Estimates for ideal, clean interfaces

ML-predicted r2SCAN+rVV10 run on tetragonal BaNb4O6(100)/tetragonal WSi2(001) finished: ideal work of separation = 2.73 J m-2
ML-predicted r2SCAN+rVV10 run on monoclinic As2Se3(010)/cubic BaF2(110) finished: ideal work of separation = 0.35 J m-2
ML-predicted r2SCAN+rVV10 run on orthorhombic TiSi(001)/cubic TiC(100) finished: ideal work of separation = 2.53 J m-2
ML-predicted r2SCAN+rVV10 run on B2 VTc(111)/cubic Ar(100) (remark: this method failed a lab check: work of separation) finished: ideal work of separation = 0.21 J m-2
ML-predicted r2SCAN+rVV10 run on hexagonal YGa2(11-20)/fcc Co(111) finished: ideal work of separation = 3.24 J m-2
ML-predicted r2SCAN+rVV10 run on P-6m2 MoP(10-11) on R-3m KLaO2(10-14) (remark: this method failed a lab check: work of separation) finished: ideal work of separation = 0.98 J m-2
ML-predicted r2SCAN+rVV10 run on P63/mmc ScAl3C3(0001) on P42/mnm TiO2(110) finished: ideal work of separation = 2.11 J m-2
ML-predicted r2SCAN+rVV10 run on cubic CoSi2(111)/rhombohedral KLaO2(0001) (remark: this method failed a lab check: work of separation) finished: ideal work of separation = 0.64 J m-2
ML-predicted r2SCAN+rVV10 run on tetragonal MoSi2(001)/cubic Sr3SnO(100) finished: ideal work of separation = 2.05 J m-2
ML-predicted r2SCAN+rVV10 run on hexagonal Zr(0001)/orthorhombic YGe3(001) finished: ideal work of separation = 3.11 J m-2
ML-predicted r2SCAN+rVV10 run on cubic MgAl2O4(100)/tetragonal SnF4(001) finished: ideal work of separation = 2.16 J m-2
ML-predicted r2SCAN+rVV10 run on trigonal HfTe2(0001)/tetragonal VNi3(001) finished: ideal work of separation = 1.46 J m-2